PaOs₃O₆ (R-3, rhombohedral) / ML-r2SCAN / predicted band gap 0.00 eV